Task: estimate the ML-r²SCAN result for orthorhombic NaY2PaS6 (#19).
Answer: static k value 17.1

Task: estimate the ML-r2SCANh result for monoclinic Mg15Te4Se11 (#4).
Answer: static k value 6.9

Task: estimate the ML-r²SCAN result for hexagonal BaAl2O4 (#173).
Answer: static k value 10.9

Task: estimate the ML-r²SCAN result for Lu15YO24 (C2).
Answer: static k value 12.4

Task: estimate the ML-r2SCAN+U and HSE06 result for orthorhombic SrZnNiO3 (#59).
Answer: static k value 13.4

Q: What does ML-HSE06 give for Ba2Ni3O8 (C2/m)?
A: The static k value is 12.3.

Q: What does ML-r2SCAN and r2SCAN+rVV10 give for BaCdO2 (Pnma)?
A: The static k value is 16.6.

Q: What does ML-r2SCAN+U and HSE06 give for orthorhombic HgCuF6 (#62)?
A: The static k value is 8.1.

Q: What does ML-r2SCANh give for triclinic Al4Cr2O9 (#1)?
A: The static k value is 10.1.

Q: What does ML-r2SCAN+U and HSE06 give for FrMgPdF5 (Cc)?
A: The static k value is 6.7.

Task: estimate the ML-r²SCAN result for rhombohedral RbLuS2 (#166).
Answer: static k value 11.0

Task: estimate the ML-r²SCAN result for orthorhombic NaZnAlS3 (#44).
Answer: static k value 8.1